Estimates from a network trained on simulations for real and hypothetical materials (not first-principles results).

ML-DFT-r2SCAN predicts that Nb6C2N (Fm-3m) has a resistivity at 300 K of 30.2 μΩ cm. ML-r2SCAN+rVV10 predicts that CsLiPaS<sub>3</sub> (Cmcm) has a hole mass of 39 m_e. ML-r2SCAN with HSE06 band edges predicts that antisite B on the Cu sublattice in BCuSe$_{3}$Y (#63) (under the most favorable growth conditions for the defect) (remark: further charges may be stable) has a formation energy with Fermi level in mid gap of 2.66 eV. ML-r2SCAN+rVV10 predicts that amorphous Ge47Se47Te6 (remark: a learned potential made the glass) has a Young's modulus of 27.4 GPa. ML-HSE06+SOC gives In0.5Ga0.5P/Si0.84375Ge0.15625 on AlAs0.375P0.625(001) (remark: this method failed a lab check) a hole barrier from the first layer into the second of -0.23 eV. ML-DFT-r2SCAN gives largely disordered Zr<sub>3</sub>Ba deposited on a-ZrO<sub>2</sub>, interfacial oxygen 2 nm⁻² (remark: a learned potential made the glass) a unrelaxed work of separation of 3.98 J/m². ML-r2SCAN+D4 gives ScZrPSe (P3m1) a shear modulus of 71 GPa. ML-r2SCAN+rVV10 predicts that the (101) NaCa<sub>2</sub>SbO surface (P4/mmm) has a surface energy of 0.99 J/m². ML-DFT-r2SCAN gives Ca3Re6Sn3N5 (P-1) a plasma frequency of 2.05 eV. ML-DFT-r2SCAN gives a titanium carbide/Ga<sub>2</sub>AsP(001) Schottky junction an interface energy of 0.58 J/m². ML-DFT-HSE06 predicts that CsNd<sub>2</sub>IS<sub>4</sub> (Cmcm) has an electronic permittivity of 4.72. ML-DFT-r2SCAN predicts that the neutral tantalum vacancy (V<sub>Ta</sub>) in SmLuTaNbN<sub>2</sub> (P-31m) (Ta-rich) has a formation energy of 3.45 eV. ML-DFT-r2SCAN predicts that Co-B-Y glass (12 at.% B and 9 at.% Y, balance Co) (remark: a learned potential made the glass) has a density of 7.83 g/cm³. ML-r2SCAN+U predicts that HfCo8SiO16 (F-43m) has a shear modulus of 103 GPa. ML-DFT-r2SCAN predicts that a ScNiGa<sub>2</sub>/silicon(100) Schottky junction, with Al segregation has an interface energy of 0.75 J/m². ML-r2SCAN+rVV10 with HSE06 band edges gives hexagonal SrP(10-10) on orthorhombic silver thiophosphate (010) a valence offset (film less substrate) of 1.05 eV. ML-r2SCAN+rVV10 gives Mn3Tl6Br6Cl8 (P3) a mean electron effective mass of 6.4 electron masses. ML-r2SCAN+rVV10 with HSE06 band edges predicts that P63/mmc La(0001) on Pm-3m CsPbF3(110) (remark: this method failed a lab check) has an electron barrier of 0.93 eV. ML-r2SCAN with HSE06 band edges gives substitutional selenium on the germanium site (Se<sub>Ge</sub>) in K<sub>3</sub>Ge(OH)S<sub>3</sub>·H<sub>2</sub>O (P-1) (remark: further charges may be stable) a transition level above valence band (+1/0) of 1.22 eV. ML-DFT-HSE06 predicts that Ba2ZnSe3 (Cc) has an electronic permittivity of 5.36. ML-DFT-r2SCAN predicts that P-doped Al at 550 K has a free energy of segregation to grain boundaries of -0.59 eV. ML-DFT-r2SCAN predicts that an YIr<sub>2</sub>/gallium antimonide (100) Schottky junction has an interface energy of 0.50 J/m². ML-DFT-r2SCAN predicts that Sr2LaBiO6 (P21/c) has an electronic permittivity by r2SCAN of 4.25. ML-r2SCAN+rVV10 predicts that the (101) ordered Mg<sub>0.8</sub>Cd<sub>0.2</sub>Te surface (C2/m) has an ionization potential of 5.11 eV.